ML estimates for known or invented materials (not calculations):

* R-3m Bi2Te2S(0001) on I4/mmm CaO2(001), fit 2: ML-r²SCAN+rVV10 with HSE06 band edges VBO (Bi2Te2S relative to CaO2) 1.18 eV
* cubic sodium chloride (110) on a hexagonal silicon nitride (10-10) substrate: ML-r²SCAN+rVV10 with HSE06 band edges VBO (NaCl relative to Si3N4) -1.75 eV
* cubic indium antimonide (110) on a cubic calcium sulfide (100) substrate: ML-r²SCAN+rVV10 with HSE06 band edges VBO (InSb relative to CaS) 1.51 eV
* tetragonal magnesium fluoride (101) on an orthorhombic indium vanadate (010) substrate: ML-r²SCAN+rVV10 with HSE06 band edges VBO (MgF2 relative to InVO4) -1.58 eV
* tetragonal Si3Ge(112) [diamond structure (110)] on a perovskite yttrium chromite (001) substrate: ML-r²SCAN+rVV10 with HSE06 band edges VBO (Si3Ge relative to YCrO3) 2.78 eV
* orthorhombic SrSi6N8(100) on an orthorhombic MgTe2O5(010) substrate: ML-r²SCAN+rVV10 with HSE06 band edges VBO (SrSi6N8 relative to MgTe2O5) -0.61 eV
* α-BiNbO4(010) on a tetragonal lutetium phosphate (110) substrate: ML-r²SCAN+rVV10 with HSE06 band edges VBO (BiNbO4 relative to LuPO4) 1.91 eV
* tetragonal Na2HgO2(001) on an orthorhombic zinc orthostannate (001) [spinel (100)] substrate: ML-r²SCAN+rVV10 with HSE06 band edges VBO (Na2HgO2 relative to Zn2SnO4) 0.07 eV
* tetragonal silver aluminum selenide (110) on an orthorhombic indium monosulfide (100) substrate, fit 3: ML-r²SCAN+rVV10 with HSE06 band edges VBO (AgAlSe2 relative to InS) 0.80 eV
* orthorhombic scandium aluminate (001) on a cubic aluminum arsenide (110) substrate: ML-r²SCAN+rVV10 with HSE06 band edges VBO (ScAlO3 relative to AlAs) -3.16 eV
* cubic zirconia(110) on a tetragonal nickel fluoride (110) substrate: ML-r²SCAN+rVV10 with HSE06 band edges VBO (ZrO2 relative to NiF2) 0.65 eV
* I-42d AgGaSe2(103) on P-62m NaO(0001): ML-r²SCAN+rVV10 with HSE06 band edges VBO (AgGaSe2 relative to NaO) 0.46 eV
* orthorhombic silicon diselenide (100) on an α-AlAsO4(01-12) substrate: ML-r²SCAN+rVV10 with HSE06 band edges VBO (SiSe2 relative to AlAsO4) 2.95 eV
* trigonal tellurium(10-10) on a monoclinic magnesium tungstate (010) substrate: ML-r²SCAN+rVV10 with HSE06 band edges VBO (Te relative to MgWO4) 3.14 eV
* orthorhombic LiC(011) on a tetragonal tin dioxide (100) substrate: ML-r²SCAN+rVV10 with HSE06 band edges VBO (LiC relative to SnO2) 1.05 eV
* tetragonal Zr3GeO8(001) on an indium monoselenide (0001) (P6_3/mmc) substrate: ML-r²SCAN+rVV10 with HSE06 band edges VBO (Zr3GeO8 relative to InSe) -2.96 eV
* orthorhombic lead zirconate (001) on a cubic ScAuSn(100) substrate: ML-r²SCAN+rVV10 with HSE06 band edges VBO (PbZrO3 relative to ScAuSn) -3.36 eV
* P63/mmc CuAlO2(10-10) on R-3m RbErO2(10-14): ML-r²SCAN+rVV10 with HSE06 band edges (remark: 4f levels left out) VBO (CuAlO2 relative to RbErO2) 0.55 eV
* Fm-3m MgS(100) on Cmcm La3TaO7(100), fit 2: ML-r²SCAN+rVV10 with HSE06 band edges VBO (MgS relative to La3TaO7) 0.59 eV
* half-Heusler LiAlSi(110) on a cubic gallium nitride (111)A substrate: ML-r²SCAN+rVV10 with HSE06 band edges VBO (LiAlSi relative to GaN) 2.20 eV
* cubic cadmium telluride (111)B on a spinel magnesium indium sulfide (100) substrate: ML-r²SCAN+rVV10 with HSE06 band edges VBO (CdTe relative to MgIn2S4) 1.67 eV
* zircon-type terbium vanadate (100) on an orthorhombic iron diselenide (001) substrate: ML-r²SCAN+rVV10 with HSE06 band edges (remark: 4f levels left out) VBO (TbVO4 relative to FeSe2) -3.24 eV
* orthorhombic strontium pyroniobate (010) on a cubic strontium zirconate (100) substrate: ML-r²SCAN+rVV10 with HSE06 band edges VBO (Sr2Nb2O7 relative to SrZrO3) -1.33 eV
* orthorhombic molybdenum trioxide (100) on a tetragonal Ba2OTe(001) substrate: ML-r²SCAN+rVV10 with HSE06 band edges VBO (MoO3 relative to Ba2OTe) -2.73 eV
* monoclinic titanium trisulfide (001) on a cubic silicon(110) substrate, fit 3: ML-r²SCAN+rVV10 with HSE06 band edges VBO (TiS3 relative to Si) 0.10 eV
* P-3m1 SnSe2(0001) on Fd-3m Ge(110), fit 3: ML-r²SCAN+rVV10 with HSE06 band edges VBO (SnSe2 relative to Ge) -0.87 eV
* indium monoselenide (0001) (P6_3/mmc) on a monoclinic ScAl3N4(010) [wurtzite (11-20)] substrate: ML-r²SCAN+rVV10 with HSE06 band edges VBO (InSe relative to ScAl3N4) 0.43 eV
* rhombohedral nickel titanate (0001) on a cubic beryllium sulfide (111)B substrate: ML-r²SCAN+rVV10 with HSE06 band edges VBO (NiTiO3 relative to BeS) -1.38 eV
* tetragonal copper zinc germanium sulfide (001) on a cubic lead sulfide (100) substrate, fit 2: ML-r²SCAN+rVV10 with HSE06 band edges VBO (Cu2ZnGeS4 relative to PbS) -0.30 eV
* rock-salt lithium iodide (100) on a rhombohedral alumina(01-12) substrate, fit 2: ML-r²SCAN+rVV10 with HSE06 band edges VBO (LiI relative to Al2O3) 2.35 eV
* zinc-blende beryllium telluride (110) on a hexagonal copper aluminum oxide (10-10) substrate: ML-r²SCAN+rVV10 with HSE06 band edges VBO (BeTe relative to CuAlO2) 1.48 eV
* cubic strontium oxide (100) on a rhombohedral KLaTe2(0001) substrate, fit 2: ML-r²SCAN+rVV10 with HSE06 band edges VBO (SrO relative to KLaTe2) -1.62 eV